# Surrogate-model predictions for known or invented materials (not simulated directly)

compound	symmetry	method	remark	result
Li₆La₃LuAl₂S₁₂	R3m, No. 160	ML-r²SCAN+rVV10	-	bulk modulus 52 GPa
LiCaSrSiN₃	C2/m, No. 12	ML-r²SCAN+rVV10	-	energy of formation -1.24 eV/atom
amorphous Ge75Ti25 oxynitride with 10% N	-	an ML model of a learned potential	-	density 3.61 g/cm³
ordered Ba₀.₅Ca₀.₅Se (001)	P4̄, No. 81	ML-r²SCAN+rVV10	-	ionization energy 4.68 eV
C2S (Ca₂SiO₄)	I4̄2d, No. 122	ML-r²SCAN+rVV10	-	mean lattice thermal conductivity with one isotope of each element at 300 K by the Boltzmann equation in r2SCAN 4.0 W/(m K)
amorphous Si57N24Ge19 oxide	-	ML-r²SCAN+rVV10	a learned potential made the glass	density 2.83 g/cm³
TaVCrN₄	Amm2, No. 38	ML-r2SCAN meta-GGA	-	predicted band gap 0.00 eV
CaMgIn₄S₈ (101̄7)	R3m, No. 160	ML-r2SCAN meta-GGA	-	ionization energy 5.95 eV
InAs/In₀.₃₁₂₅Al₀.₆₈₇₅As heterojunction on a (001) GaSb substrate	-	ML-HSE06 with spin–orbit coupling	this method failed a lab check	hole barrier from the first layer into the second 0.09 eV
Rb₃YAl₄Te₆S₃	P1̄, No. 2	ML-HSE06 hybrid DFT	-	predicted band gap 2.98 eV
Cmc21 K2S3(010) on P-3m1 SrZn2P2(0001)	-	ML-r²SCAN+rVV10	this method failed a lab check	work of separation 0.63 J/m²
CsNiPaS₃	P2₁/m, No. 11	ML-r²SCAN+rVV10	-	energy of formation -1.53 eV/atom